Estimates, from a fitted model

# ML-estimated energy gap [eV]; ML-estimated average volume per atom [Å³]; ML-estimated bulk modulus B [GPa]; ML-estimated Young's modulus [gigapascals]; ML-estimated formation enthalpy [eV/atom]
CaB1.98Sc0.02H4O6 is 7.2, 8.3, 65, 82, -2.1
NaSr6SbSe3S5 is 2.4, 27, 44, 62, -1.9
Rb3Cd0.9Ba0.1F5 is 7.2, 20, 31, 36.1, -2.8
Cs2TeI0.48Cl5.52 is 2.4, 33, 14, 17.5, -1.4
K2SnSe3 is 2.2, 33, 16, 21.0, -1.0
Cr2Co2O5 is 2.5, 10.1, 190, 190, -1.9
K2FeGe2.79Si0.21Se8 is 1.8, 28, 22, 27.7, -0.66
Y5P2O10I is 4.3, 14.8, 110, 121, -3.4
Ba3Ta2Te3.6Se5.4 is 1.0, 30, 37, 40.5, -1.3
Ir0.44Sn0.56O2 is 1.4, 11.4, 230, 240, -1.4
GeB4S7 is 3.0, 17.2, 41, 76, -0.50
CeBi3O6 is 2.0, 16.5, 72, 85, -1.9
Cs2AgBiI0.3Br5.7 is 2.2, 37, 23, 22.8, -1.2
cubic Ru0.99Ir0.01S1.95 (space group Pa-3) is 1.4, 14.6, 190, 319, -0.70
Bi1.97Tm0.03Se3 is 0.37, 28, 40, 47.8, -0.31
BaHo2Te3.4Se0.6 is 1.5, 34, 42, 57, -1.8
Ba2Sn0.99Ti0.01O4 is 3.8, 16.3, 120, 141, -2.7
Cs2Co2O3 is 2.1, 22, 36, 37.9, -1.4
InBi2Se4Cl is 1.1, 27, 39, 45.6, -0.54
LaCr0.96Mn0.04O3 is 2.7, 11.7, 180, 239, -3.2
Cs0.08Tl1.92InGaTe4 is 0.9, 32, 20, 33.2, -0.43
Y2Cr0.74Ga0.26SbO7 is 3.0, 11.9, 190, 223, -2.9
Y0.7Bi1.3S3 is 1.2, 24, 49, 62, -1.0
K2NaScI6 is 2.8, 40, 13, 17.1, -1.5